Hf2TiGa [P4/mmm], (001) surface by an ML model of the study of adsorption in HSE06 (starting from r2SCAN's structures) -> adsorption energy of H by HSE06 -1.0 eV
Mg2Pd5S(010) surface [Pbam] by ML-RPBE -> adsorption energy of OOH by RPBE 3.3 eV
RaGe7P12(11-23) surface [R-3] by an ML model of the study of adsorption in HSE06+D4 (starting from r2SCAN's structures) -> adsorption energy of H by HSE06+D4 -0.7 eV
Al5Zn3Co3Pd5 [Cm], (20-3) surface by ML-r²SCAN -> adsorption energy of H2O by r2SCAN -0.6 eV
HfMgGe2(112) surface [P4/nmm] by ML-RPBE -> adsorption energy of N by RPBE -0.5 eV
KSi2P3 [C2/c], (021) surface by ML-RPBE -> adsorption energy of N by RPBE 0.4 eV
RaRh2P4 [I4/mmm], (213) surface by ML-r²SCAN -> adsorption energy of CO by r2SCAN -1.4 eV
Pd2Pt3(211) surface [P42/nmc] by ML-r²SCAN -> adsorption energy of F by r2SCAN 0.2 eV
AgFe4Al8(001) surface [I4/mmm] by an ML model of the study of adsorption in HSE06 (starting from r2SCAN's structures) -> adsorption energy of OH by HSE06 -0.9 eV
C12H15ClN2O2S(112) surface [P-1] by an ML model of the study of adsorption in HSE06+D4 (starting from r2SCAN's structures) -> adsorption energy of NH3 by HSE06+D4 -0.8 eV
CoPtSe4(021) surface [C2/m] by ML-r²SCAN -> adsorption energy of N by r2SCAN 1.8 eV
zirconium(0001) surface [P63/mmc] by ML-BEEF-vdW, on RPBE's structures -> adsorption energy of S by BEEF-vdW -3.5 eV